Formula	Theory	Remark	RI at 633 nm
amorphous Al76Ba13Zn11 oxide	ML-r2SCAN with HSE06's shift	a learned potential made the glass; this method failed a lab check	1.696